Approximate values from a learned model for materials that may not exist

ML-HSE06 hybrid DFT run on SrCoV2O8 (P-3) finished: estimated Eg = 2.82 eV
ML-r²SCAN+rVV10 run on Sc7MoRh7W2Se13 (P1) finished: isotropic average of the lattice thermal conductivity tensor at 300 K without isotopic disorder (phonon Boltzmann equation, r2SCAN meta-GGA) = 3.5 W/(m K)
ML-r²SCAN+rVV10 run on Ti2CCl2/single-layer ZrSe3 junction finished: ideal work of separation (unrelaxed) = 0.29 J m⁻²
ML-r²SCAN+rVV10 run on Cs2SnSeS (P2_1/c) finished: B0 = 14.7 GPa